Q: What does ML-RPBE give for ReMnRh6(110) surface in P4/mmm, #123?
A: The adsorption energy of H by RPBE is -0.5 eV.

Q: What does ML-r2SCAN give for Pt2Bi3S(0001) surface in P-3m1, #164?
A: The adsorption energy of H by r2SCAN is 0.2 eV.

Task: estimate the ML model of the study of adsorption in HSE06 (starting from r²SCAN+rVV10's structures) result for Mg2BeP2(130) surface in Cmc2_1, #36.
Answer: adsorption energy of O by HSE06 -0.1 eV

Task: estimate the ML-RPBE result for the (201) surface of RhCu2B2 in P4/mbm.
Answer: adsorption energy of C by RPBE 2.7 eV

Task: estimate the ML-RPBE result for Ta5VRh2(112) surface in P-4m2, #115.
Answer: adsorption energy of C by RPBE 0.7 eV

Task: estimate the ML-RPBE result for ZrZn7(111) surface in Fm-3m, #225.
Answer: adsorption energy of OH by RPBE -0.9 eV

Task: estimate the ML-RPBE result for Y3Ir2Cd3(10-10) surface in P-62m, #189.
Answer: adsorption energy of CO by RPBE -1.4 eV

Task: estimate the ML model of the study of adsorption in HSE06+D4 (starting from r²SCAN's structures) result for Gd5W4(01-13) surface in P-3m1, #164.
Answer: adsorption energy of F by HSE06+D4 -3.0 eV